ML estimates for known or invented materials (not first-principles results)

Calculations on YAs on c-BN(001) with ML-r2SCAN with HSE06 band edges (remark: this method failed a lab check) yield an n-type Schottky barrier height of 3.67 eV. Calculations on BiIr3S6 (P-31c) with ML-hybrid DFT (HSE06) yield an estimated band-gap energy of 1.19 eV.